Approximate values: calculated results with some random noise added.

With the approximate DFT-r2SCAN functional, the E(3-/2-) - E_VBM for a defect pair of Be substituting for Ga and Ga on the As site in zinc-blende GaAs (remark: at or just beyond a band edge in HSE06) works out to about 1.11 eV.
For a defect pair of C substituting for O and an interstitial H atom in monoclinic ZrO2 (P21/c, No. 14), approximate PBE0 gives the E(1+/3+) - E_VBM as 2.94 eV.
For a defect pair of F substituting for O and a vacancy on the Hf sublattice in HfZrO4 (Pc, No. 7, ordered alloy) (remark: the host may rearrange around F_O–v_Hf(0); F_O–v_Hf can rearrange into a lower defect), approximate DFT-r2SCAN gives the E(3-/0) - E_VBM as about 0.67 eV.
If you need the E(1+/3+) - E_VBM for a defect pair of C substituting for N and Li substituting for Ga in alpha-GaN (remark: C_N–Li_Ga(+3) can rearrange into a lower defect; C_N–Li_Ga can rearrange into a lower defect), approximate DFT-HSE06 gives 1.80 eV.
The predicted E(4+/5+) - E_VBM for N on O's site in bixbyite In2O3 (Ia-3) (remark: N_O(+5) may not be converged), using approximate PBE0, is about 0.60 eV.
The approximate DFT-HSE06 functional places the E(2-/0) - E_VBM for a defect pair of Mg substituting for Al and O substituting for N in wurtzite AlN (P63mc, No. 186) (remark: at or just beyond a band edge in HSE06) at about 5.56 eV.
Here the E(1+/2+) - E_VBM for Ga on Al's site next to a vacancy of Al in alpha-Al2O3 (R-3c) (remark: Ga_Al–v_Al(+2) can rearrange into a lower defect; Ga_Al–v_Al(+1) can rearrange into a lower defect; Ga_Al–v_Al can rearrange into a lower defect) is given by approximate DFT-r2SCAN as -0.5 eV.
Applied to a defect pair of Lu substituting for Hf and Si substituting for Hf in monoclinic HfO2 (P21/c, No. 14) (remark: some electrons of Lu_Hf–Si_Hf(-2) may be the host's own; some electrons of Lu_Hf–Si_Hf(-3) may be the host's own), approximate DFT-HSE06 gives the E(3-/2-) - E_VBM as 5.2 eV.
The value we adopt for the approximate DFT-r2SCAN E(0/1+) - E_VBM of a defect pair of a N interstitial and a N interstitial in wurtzite AlN is 1.84 eV.
The approximate DFT-r2SCAN functional places the E(1-/0) - E_VBM for a defect pair of Ga substituting for Si and Zr substituting for Si in α-quartz SiO2 (P3221, No. 154) at 1.4 eV.
